Predictions of a model fitted to DFT for possibly hypothetical materials (not calculations).

We ran ML-r²SCAN on Y2PdW3In4 (P-4m2, No. 115) and found that its interband ε2 (5 eV) is 8.43.

When Y3GeC (Pm-3m) is calculated with ML-r2SCAN+rVV10, the volume is 22.0 Å³ per atom.